Estimated by a model fitted to DFT

Crystal  Space group  Case  Theory  Remark  Result
bixbyite In2O3  Ia-3  nearest-neighbour configuration of one Cu atom in an interstitial position and substitutional Ca on the In site  ML-HSE06  -  binding energy, neutral complex from neutral partners 2.76 eV
rutile GeO2  -  mobile interstitial In [+1]  surrogate HSE06  -  migration barrier 0.57 eV
β-Si3N4  P63/m  B on Si's site next to C on N's site  ML-predicted HSE06  -  binding energy in the neutral charge state 1.9 eV
m-HfO2  -  Ba in place of one Hf atom next to an extra, interstitial C atom  ML-estimated HSE06  shallow levels aren't counted  ε(-1/-2) − E_V 3.51 eV
wurtzite GaN  -  mobile interstitial Nb in charge state +3  ML-predicted r2SCAN  -  migration energy 1.71 eV
Y3Al5O12  Ia-3d  C atom at an interstitial site, q = 0, garnet  ML-predicted r2SCAN  -  migration energy 1.47 eV
rhombohedral LaAlO3  -  Y atom occupying a La site paired with the Al vacancy  ML-HSE06  shallow levels aren't counted  transition level for +1/0 relative to the VBM 0.73 eV
wurtzite AlN  -  nearest-neighbor pair of an extra, interstitial Co atom and La at an Al site  ML-estimated HSE06  -  pair binding energy at total charge +1 0.27 eV
rutile TiO2  -  fluorine in place of one oxygen atom paired with germanium at a titanium site  ML-HSE06  -  binding energy (positive if they attract) (between neutral defects) -0.01 eV
zinc-blende CdTe  -  mobile interstitial Sn, q = 0  ML-predicted HSE06  -  migration energy 0.67 eV
4H-SiC  -  Ag replacing a C atom paired with a C interstitial  ML-predicted HSE06  -  charge-neutral pair binding energy 3.33 eV
C  Fd-3m  complex of an Al_C substitution and a lithium atom at an interstitial site  ML-HSE06  -  binding energy at E_F = mid-gap 1.92 eV